Rough figures, taken from calculations and perturbed at random.

As for a Mo/Al2O3 gate stack (remark: a learned potential made the glass), the rigid work of separation with approximate r2SCAN meta-GGA comes out at 2.0 J m⁻².
Result for the H–Zr complex (H_i–Zr_Y) in cubic yttrium oxide (Ia-3), approximate HSE06 hybrid DFT level, metastable (+1/0) level relative to the valence band maximum: about 1.9 eV.
Within the approximate HSE06 hybrid DFT approximation, the change in the band-edge discontinuities (Ge side minus Si side) for carbon substituted for germanium or silicon at the interface of Ge grown on Si(001) (2D concentration of 1.69×10¹⁴ atoms per cm²) takes the value 0.0 eV.
For boron sitting on aluminum or gallium sites where the Al0.5Ga0.5As layer meets the underlying GaAs(001) (2D concentration of 0.78×10¹⁴ atoms per cm²), the approximate r2SCAN meta-GGA segregation energy E_seg from the GaAs interior is -0.04 eV.
